Neural-network predictions.

(210) LaPd4Au3 surface (space group I4/mmm) by ML-r²SCAN → work function 4.14 eV
(011) DyPdCd surface (space group Cmcm) by ML-r²SCAN → surface energy 1.14 J/m²
C6H6GeO6S (space group Pnma) by ML-HSE → estimated band gap 4.36 eV
C12H12ClN3O5 (space group P-1) by ML-r2SCAN+rVV10 → electron effective mass 8.3 electron masses